According to ML-LDA, the (011) surface of Nb2Se [Pbcm] has a work function φ of 4.09 eV. At the ML-r²SCAN+rVV10 with HSE06 band edges level, the CdTe(100)/SrGeTeO6(11-20) heterojunction shows a ΔEv (film relative to the substrate) of 3.22 eV. At the ML-r²SCAN+rVV10 level, Si-Mg-B-O-N glass (cation ratio Si:Mg:B = 82:13:5, N/(N+O) = 0.76) (remark: a learned potential made the glass) shows a density of 2.89 g/cm3. At the ML-r²SCAN with HSE06 band edges level, a silicon dopant on a vanadium site in F2NaO2V [No. 4] (remark: further charges may be stable) shows a trap level Et − Ev (0/+) of 1.83 eV. At the ML-r2SCAN level, the Ni2Y2Zn3 (001) surface [No. 12] shows a surface energy γ of 1.35 J/m^2. At the ML-r²SCAN+rVV10 level, O3Sb16Se21 [No. 2] (remark: without LO-TO splitting) shows a top zone-centre optical mode of 574 cm-1. According to ML-HSE06, Gd2Ta2B6O15 [P21/c] has a clamped-ion dielectric permittivity ε(∞) of 3.89. According to ML-r²SCAN+rVV10, BaBe2S3 [No. 43] has an average lattice thermal conductivity κL at 300 K without isotope scattering (Boltzmann transport equation, r2SCAN) of 2.83 W/(m·K). At the ML model of the study of adsorption in HSE06 (starting from r²SCAN's structures) level, the CoRuSi2Y2 (001) surface [No. 115] shows a ΔE_F* (HSE06) of -2.14 eV. According to ML-r2SCAN, ReB3 [P-3m1] has a rigidity modulus of 249 GPa. According to ML-r2SCAN, Cs2PdTe2 [No. 59] (temperature: 300) has an average lattice thermal conductivity κL at 300 K without isotope scattering (Boltzmann transport equation, r2SCAN) of 0.93 W/(m·K). According to ML-RPBE, the (001) surface of BaNiIr [Imma] has a RPBE adsorption energy of CO of -2.77 eV. At the ML-r²SCAN+rVV10 level, monolayer phosphorene on Ti2CCl2 shows an unrelaxed separation energy per unit area of 0.26 J/m^2. At the ML-r²SCAN+rVV10 level, Ge3H18C8N5O9 [No. 156] shows an average electron effective mass of 3.4 m_e. At the ML-r2SCAN level, Mo–B glass (56 at.% Mo and 44 at.% B) (remark: a learned potential made the glass; the modulus is about 15% above a fully relaxed glass's) shows an elastic modulus of 275 GPa. At the ML-r2SCAN level, K2Sr8Te9 [No. 129] (temperature: 300) shows an average lattice thermal conductivity κL at 300 K without isotope scattering (Boltzmann transport equation, r2SCAN) of 3.6 W/(m·K).